# Approximate values from a learned model for possibly hypothetical materials (not first-principles results)

1. junction between InxGa1−xSb (x = 0.125) and AlSb (substrate: InAs(001)): ML-HSE06+SOC (remark: this method failed a lab check) electron barrier from the first layer into the second 0.46 eV
2. triclinic F4K4Li8SSe3 in P-1: ML-HSE06 predicted band gap 4.03 eV
3. amorphous Ge90Si5La5 oxide: ML-r²SCAN+rVV10 (remark: a learned potential made the glass) density 3.79 g/cm³
4. orthorhombic HgSSe2Zn2 in Cmc2_1: ML-r²SCAN+rVV10 mean lattice thermal conductivity with one isotope of each element at 300 K by the Boltzmann equation in r2SCAN 1.70 W/(m K)
5. Hf0.9La0.1Te1.67N0.19 on 3C-SiC: ML-r²SCAN with hybrid band edges (remark: a learned potential made the glass; this method failed a lab check) electron barrier 1.41 eV
6. amorphous Hf64Al25Cu11 oxide: ML-r²SCAN+rVV10 (remark: a learned potential made the glass) density 8.01 g/cm³
7. YAu on Si(110): ML-r²SCAN with HSE06 band edges (remark: this method failed a lab check) electron barrier 0.40 eV
8. junction between MgS1−xSex (x = 0.0625) and GaAs1−xSbx (x = 0.4375) (substrate: GaP0.25Sb0.75(001)): ML-HSE06+SOC (remark: this method failed a lab check) electron barrier from the first layer into the second -0.67 eV
9. LiSr2NiN2 in P42/mnm: ML-r²SCAN resistivity at 300 K 32.0 μΩ cm
10. Ru3Al2Si in Cmmm, (010) surface: ML-r²SCAN adsorption energy of H2O by r2SCAN -0.60 eV
11. Be0.6La0.4O1.2 on 4H-SiC: ML-r²SCAN with hybrid band edges (remark: a learned potential made the glass; this method failed a lab check) electron barrier 0.93 eV
12. amorphous Fe–Ta–B (50 at.% Fe, 7 at.% Ta and 43 at.% B): ML-r²SCAN (remark: a learned potential made the glass) formation energy -0.07 eV/atom